# Surrogate-model predictions for materials that may not exist (not first-principles results)

[ML-r2SCAN] Sc₂Al₄O₉(1 0 0) (space group C2/m): E_vac − E_VBM = 6.81 eV